Estimates, from a fitted model

Table. ML-estimated volume per atom [Å³/atom].
Bi3ReO8 = 14.57
KSe2 = 31.2
DyNa3S3 = 22.9
BeBi = 22.0
K3AsO3 = 19.59
CsTbW2O8 = 14.30
YIn2Pd = 21.5
Na3NdBeI2Br6 = 32.0